At the ML-HSE06 + spin-orbit coupling level, the junction between Zn0.6875Mg0.3125S0.1875Se0.8125 and Si on Si0.5Ge0.5(001) (remark: this method failed a lab check) shows a hole barrier from the first layer into the second of -1.02 eV.

At the ML-HSE06 + spin-orbit coupling level, the junction between AlAsSb (Sb fraction 0.375) and Al0.625Ga0.375As0.5Sb0.5 on In0.625Al0.375As(001) (remark: this method failed a lab check) shows a hole barrier from the first layer into the second of -0.19 eV.